Surrogate-model predictions

Compound  Method  Remark  Work of separation [J/m²]
P-43m Cu3TaS4(100) on Fm-3m LiBr(100)  ML-predicted r²SCAN+rVV10  -  0.65
RuAl(110) on TiSi2(010) (C49 structure)  ML-predicted r²SCAN+rVV10  this method has passed no lab check, and failed one on pairs that react  4.09
film of PtIn<sub>2</sub>(111) on YH<sub>2</sub>(111)  ML-predicted r²SCAN+rVV10  -  1.26
film of TiSe<sub>2</sub>(0001) on PbBr<sub>2</sub>(001)  ML-predicted r²SCAN+rVV10  this method failed a lab check: work of separation  0.25
film of bcc W(111) on ε-GaSe(0001)  ML-predicted r²SCAN+rVV10  this method failed a lab check: work of separation  1.39
film of WN(10-10) on Dy(0001)  ML-predicted r²SCAN+rVV10  -  3.51
film of YPO<sub>4</sub>(110) on AlGaN<sub>2</sub>(010) [wurtzite (10-10)]  ML-predicted r²SCAN+rVV10  -  1.01
film of Ni<sub>3</sub>Sn<sub>4</sub>(001) on Mg(10-10)  ML-predicted r²SCAN+rVV10  -  1.65
film of LaCuO<sub>3</sub>(11-20) on VIr<sub>3</sub>(110)  ML-predicted r²SCAN+rVV10  -  3.88
film of ThN(100) on CaZrO<sub>3</sub>(100)  ML-predicted r²SCAN+rVV10  this method failed a lab check: work of separation  1.33
film of Sn(100) on Rb<sub>2</sub>ZnCl<sub>4</sub>(001)  ML-predicted r²SCAN+rVV10  this method failed a lab check: work of separation  0.23
film of Ni<sub>3</sub>Ge(111) on LiPd(0001)  ML-predicted r²SCAN+rVV10  -  2.93
CoAl(110) in contact with Sn-ended 211 MAX-structured Zr<sub>2</sub>SnC(0001)  ML-predicted r²SCAN+rVV10  this method has passed no lab check, and failed one on pairs that react  2.88
film of CuAu(001) on Zr<sub>3</sub>O(11-23)  ML-predicted r²SCAN+rVV10  -  3.78
Pm-3m MgAu(111) on P63mc CdBr2(0001) [4H polytype]  ML-predicted r²SCAN+rVV10  this method failed a lab check: work of separation  0.36
film of Nb<sub>3</sub>S<sub>4</sub>(10-10) on Pd<sub>3</sub>Sn(110)  ML-predicted r²SCAN+rVV10  -  1.94